Within ML-r²SCAN+U, Zr3Ni3O4(BO3)2 (P21/c) is found to have an effective mass of holes of 7.5 m_0.

Within ML-r²SCAN with HSE06's shift, amorphous B21Se79 (remark: a learned potential made the glass; this method failed a lab check) is found to have a predicted Tauc gap of 1.76 eV.

Within ML-HSE06 + SOC, In0.375Ga0.625As0.5625Sb0.4375/In0.4375Al0.4375Ga0.125As on GaAs0.6875Sb0.3125(001) (remark: this method failed a lab check) is found to have a ΔE_v (In0.375Ga0.625As0.5625Sb0.4375 relative to In0.4375Al0.4375Ga0.125As) of 0.80 eV.

Within ML-RPBE, the (131) surface of ZrNbB3 (Cmcm) is found to have an E_ads(H) from RPBE of -0.83 eV.